Estimates for ideal, clean interfaces

Calculations on a Mo(110)/YAg(110) stack with ML-estimated r2SCAN+rVV10 yield a work of interfacial separation of 3.2 J/m2.